Machine-learning estimates, not calculations

| Compound | Space group | Case | Method | Remark | Result |
|---|---|---|---|---|---|
| alpha-Al2O3 | R-3c | Mg on Al's site next to Se on O's site | estimated HSE | - | association energy (positive means attraction) for (Mg(Al)-Se(O))^{+2} from Mg(Al)^{0} + Se(O)^{+2} 1.8 eV |
| GeO2 | P4_2/mnm | diffusion of oxygen-site carbon via oxygen vacancies, rutile, doubly positive | estimated r²SCAN | - | migration barrier 2.57 eV |
| GaN | - | tungsten-gallium pair (W(Ga)–Ga(i)) | surrogate HSE | - | association energy (positive means attraction) for (W(Ga)-Ga(i))^{+2} from W(Ga)^{+1} + Ga(i)^{+1} 1 eV |
| monoclinic HfO2 | P21/c | Re on Hf's site next to interstitial F | ML-predicted HSE | - | association energy (positive means attraction) for (Re(Hf)-F(i))^{+1} from Re(Hf)^{+2} + F(i)^{-1} 0.64 eV |
| wurtzite AlN | P63mc | Mg on Al's site next to W on Al's site | surrogate HSE | shallow levels aren't counted | (−1/−2) double acceptor level above the valence band 5.41 eV |
| alpha-quartz SiO2 | - | arsenic-beryllium pair (As(Si)–Be(Si)) | estimated HSE | - | association energy (positive means attraction) for Fermi energy at the valence band edge 0.22 eV |
| zinc-blende GaAs | F-43m | Al on Ga's site next to interstitial N | surrogate HSE | - | association energy (positive means attraction) for Fermi energy at mid-gap 0.37 eV |
| C | Fd-3m | chlorine-lithium pair (Cl(i)–Li(i)) | ML-predicted HSE | - | association energy (positive means attraction) for Fermi energy at the valence band edge 0.05 eV |
| cubic BN | - | magnesium-phosphorus pair (Mg(B)–P(B)) | estimated HSE | - | association energy (positive means attraction) for neutral defects 4.72 eV |
| SiC | P6_3mc | tungsten interstitial migration, 4H, singly positive | surrogate r²SCAN | - | migration barrier 2.4 eV |
| hafnon (HfSiO4) | - | cadmium-germanium pair (Cd(Si)–Ge(Si)) | ML-estimated HSE | - | association energy (positive means attraction) for Fermi energy at the valence band edge -0.14 eV |
| Si | - | gold-copper pair (Au(Si)–Cu(i)) | estimated HSE | - | association energy (positive means attraction) for Fermi energy at mid-gap 0.76 eV |
| m-ZrO2 | - | tellurium-vacancy pair (Te(O)–V(O)) | estimated HSE | - | association energy (positive means attraction) for (Te(O)-V(O))^{+2} from Te(O)^{0} + V(O)^{+2} 1.54 eV |
| wurtzite ZnO | P63mc | Sn on Zn's site next to interstitial Mn | ML-estimated HSE | shallow levels aren't counted | (+3/+2) triple donor level above the valence band 1.03 eV |
| ordered Hf0.5Zr0.5O2 | Pc | germanium-titanium pair (Ge(Zr)–Ti(Hf)), chemically ordered alloy | ML-predicted HSE | shallow levels aren't counted | (0/−1) acceptor level below the conduction band 1.81 eV |
| alpha-SnO | - | sodium-zirconium pair (Na(Sn)–Zr(Sn)) | ML-predicted HSE | - | association energy (positive means attraction) for Fermi energy at mid-gap 0.01 eV |
| hexagonal La2O3 | P-3m1 | bromine-cobalt pair (Br(O)–Co(i)) | ML-predicted HSE | shallow levels aren't counted | (+3/+2) triple donor level above the valence band 2.26 eV |
| tetragonal SrTiO3 | - | copper-sodium pair (Cu(Sr)–Na(Sr)) | estimated HSE | shallow levels aren't counted | (+1/0) donor level above the valence band 0.38 eV |
| β-Ga2O3 | - | fluorine-nitrogen pair (F(O)–N(i)) | ML-predicted HSE | - | association energy (positive means attraction) for (F(O)-N(i))^{+2} from F(O)^{+1} + N(i)^{+1} -0.36 eV |
| zinc-blende InP | F-43m | Ta on In's site next to Ti on In's site | ML-estimated HSE | - | association energy (positive means attraction) for (Ta(In)-Ti(In))^{+1} from Ta(In)^{+1} + Ti(In)^{0} 0.18 eV |
| beta-Si3N4 | - | manganese-silicon pair (Mn(Si)–Si(i)) | estimated HSE | shallow levels aren't counted | (0/−1) acceptor level above the valence band 3.67 eV |
| Ge | - | diffusion of germanium-site tin via germanium vacancies, doubly negative | surrogate r²SCAN | - | migration barrier 1.16 eV |
| bixbyite In2O3 | Ia-3 | B on In's site next to Si on In's site | surrogate HSE | shallow levels aren't counted | (+2/+1) double donor level below the conduction band 1.84 eV |
| zircon (ZrSiO4) | - | calcium-nickel pair (Ca(Zr)–Ni(i)) | surrogate HSE | shallow levels aren't counted | (−1/−2) double acceptor level above the valence band 4.47 eV |
| SnO2 | P4_2/mnm | titanium interstitial migration, rutile, doubly positive | ML-predicted r²SCAN | - | migration barrier 0.67 eV |